Estimates, from a fitted model

Columns: ML-estimated volume per atom [Å³]; ML-estimated energy of formation [eV/atom]
K2Na3GaMo4O16 is 15.43 -2.2
BaCuSbF is 22.5 -1.8
ordered Ca0.5Ba0.5TiN2 is 14.68 -1.5
AgGe4OF9 is 14.81 -2.1
KCrH4Ta4O10 is 10.66 -2.2
GdV2Ni5 is 13.66 -0.27
BPd is 10.32 -0.20
Cd2Ga4SnGeO11 is 12.97 -1.9
CH6OInBr3 is 16.76 -0.57
Na5B3SGe6O22 is 11.94 -2.1
Sr2Gd2Si4O13 is 13.00 -3.5
AsFeS3 is 20.1 -0.36
Hf4Ca2N is 22.0 -0.56
Na4ZnMo3O12 is 14.57 -2.1
NaNbPrP2HO9 is 12.81 -2.7
TbTcSbO6 is 14.03 -2.2
RbH3C4O4S4 is 14.97 -0.65
Ba17Sc16Zn8Pt4O57 is 13.79 -3.0
BaI2.16Br0.84F [P21/m] is 34.6 -2.0
GePt3 is 14.82 -0.40
Sr2CrClO4 is 16.74 -2.7
Tl4CdBr6 is 31.9 -0.9
Sr2ZnBr2O2 is 20.1 -2.5
HoLa2O4Br is 18.27 -3.6